ML-DFT-r2SCAN gives rhombohedral SrAl2N2 in No. 166 a mean longitudinal polar phonon of 68.1 meV.